{"compound": "GaNa3Se3", "space_group": "P21/c, No. 14", "system": "S_{Se}", "method": "an ML model of the study of a defect (r²SCAN+rVV10, against HSE06's band edges)", "remark": "further charges may be stable", "defect formation energy at mid-gap under the most favorable growth conditions [eV]": 0.11}